Machine-learning estimates, not calculations

| Crystal | Symmetry | Case | Method | Remark | Result |
|---|---|---|---|---|---|
| ZnSe | F-43m | Co migration by the interstitial mechanism, zinc-blende, charge +1 | ML-estimated r2SCAN | - | migration barrier 0.44 eV |
| polar orthorhombic hafnium dioxide | - | diffusion of interstitial N, charge state -3 | estimated r2SCAN | - | migration barrier 1.28 eV |
| 4H-silicon carbide | P6_3mc | As-W pair (As_Si–W_Si) | ML-estimated HSE06 | shallow levels aren't counted | transition level below conduction band (0/-1) 0.06 eV |
| beta-gallia | C2/m | K-Sn pair (K_Ga–Sn_Ga) | estimated HSE06 | - | binding energy (positive if they attract) (K_Ga(0) + Sn_Ga(+1) → K_Ga–Sn_Ga(+1)) 0.21 eV |
| HfSiO4 | I41/amd | Lu on Si's site next to interstitial Fe | surrogate HSE06 | - | binding energy (positive if they attract) (Lu_Si(-1) + Fe_i(+3) → Lu_Si–Fe_i(+2)) 1.86 eV |
| HfZrO4 | Pc | C on O's site next to Sr on Zr's site, an ordered alloy | ML-HSE06 | shallow levels aren't counted | transition level above valence band (0/-1) 3.44 eV |
| alpha-quartz SiO2 | P3221 | interstitial N next to interstitial O | ML-HSE06 | - | binding energy (positive if they attract) (Fermi level at mid-gap) 2.68 eV |
| bromellite (beryllia) | - | Li-Na pair (Li_Be–Na_Be) | ML-predicted HSE06 | - | binding energy (positive if they attract) (Li_Be(0) + Na_Be(0) → Li_Be–Na_Be(0)) 0.77 eV |
| aluminum nitride (AlN) | - | As-Ca pair (As_N–Ca_Al) | ML-predicted HSE06 | - | binding energy (positive if they attract) (between neutral defects) 1.04 eV |
| alpha-Al2O3 | R-3c | B on Al's site next to C on O's site | surrogate HSE06 | - | binding energy (positive if they attract) (Fermi level at mid-gap) 1.1 eV |
| MgO | Fm-3m | Al on Mg's site next to Ge on Mg's site | estimated HSE06 | - | binding energy (positive if they attract) (between neutral defects) 1.03 eV |
| bixbyite indium sesquioxide | - | Te-vacancy pair (Te_O–Vac_In) | ML-HSE06 | shallow levels aren't counted | transition level above valence band (0/-1) 2.39 eV |
| monoclinic ZrO2 | P21/c | Ag on Zr's site next to Be on Zr's site | ML-HSE06 | - | binding energy (positive if they attract) (Fermi level at the conduction band's bottom) -0.54 eV |
| WC-type tantalum mononitride | - | vacancy-assisted diffusion of substitutional Be on Ta sites | surrogate r2SCAN | - | migration barrier 3.05 eV |
| anatase TiO2 | I41/amd | As on Ti's site next to interstitial Be | estimated HSE06 | - | binding energy (positive if they attract) (As_Ti(-1) + Be_i(+2) → As_Ti–Be_i(+1)) 0.58 eV |
| β-silicon nitride | P6_3/m | As-O pair (As_N–O_i) | ML-predicted HSE06 | - | binding energy (positive if they attract) (As_N(+2) + O_i(+1) → As_N–O_i(+3)) 2.62 eV |